Rough figures, taken from calculations and perturbed at random

## monoclinic HfO2 (P21/c), In_Hf-Sc_Hf complex
approximate HSE06 results
binding energy when E_F lies at mid-gap: -0.37 eV

## monoclinic ZrO2, carbon at an oxygen site next to a Sc_Zr substitution
approximate HSE06 results
binding energy associated with C_O(-2) + Sc_Zr(-1) → C_O–Sc_Zr(-3): -1.1 eV

## silicon, As on the Si sublattice as a nearest neighbour of the Si monovacancy
approximate HSE06 results
reaction energy gain for As_Si(+1) + v_Si(0) → As_Si–v_Si(+1): 1.16 eV

## wurtzite AlN, substitutional Ca on the Al sublattice next to Ge on the Al site
approximate HSE06 results
stabilization energy of the pair in Ca_Al(0) + Ge_Al(+1) → Ca_Al–Ge_Al(+1): 0.3 eV